Estimates for ideal, clean interfaces

hexagonal NbN(10-10) on a Co3O4(100) substrate was studied in surrogate r2SCAN+rVV10 (remark: this method failed a lab check: work of separation), where its work of interfacial separation equals 2.84 J/m2.
Within surrogate r2SCAN+rVV10, Zr5Te4(110) on an YGe3(021) substrate is found to have a work of interfacial separation of 1.1 J/m2.
Within surrogate r2SCAN+rVV10, P6/mmm SrPd5(0001) on Pnma SrCaSn(100) (remark: this method failed a lab check: work of separation) is found to have a work of interfacial separation of 2.54 J/m2.
P42/mnm V8N(100) on Fm-3m PaAs(100) was studied in surrogate r2SCAN+rVV10, where its work of interfacial separation equals 3.64 J/m2.
Within surrogate r2SCAN+rVV10, P63mc Ru7B3(10-10) on Pnma CuSbS2(100) (remark: this method failed a lab check: work of separation) is found to have a work of interfacial separation of 2.31 J/m2.
Within surrogate r2SCAN+rVV10, NbSi2(0001) on a HfTe2(0001) substrate is found to have a work of interfacial separation of 0.95 J/m2.
AlP(110) on a Gd2Sn2O7(110) substrate was studied in surrogate r2SCAN+rVV10, where its work of interfacial separation equals 1.2 J/m2.
HfSe3(001) on a GdTaO4(001) substrate was studied in surrogate r2SCAN+rVV10, where its work of interfacial separation equals 0.3 J/m2.
Within surrogate r2SCAN+rVV10, TmMg(100) on a CaMg2As2(0001) substrate (remark: this method failed a lab check: work of separation) is found to have a work of interfacial separation of 1.48 J/m2.
CsCl(110) on a t-ZrO2(100) substrate was studied in surrogate r2SCAN+rVV10, where its work of interfacial separation equals 0.5 J/m2.
Within surrogate r2SCAN+rVV10, AgCu2PS4(010) on a RbLaO2(0001) substrate is found to have a work of interfacial separation of 0.32 J/m2.
Fd-3m La2Hf2O7(110) on Pnma GdGaO3(100) was studied in surrogate r2SCAN+rVV10, where its work of interfacial separation equals 1.33 J/m2.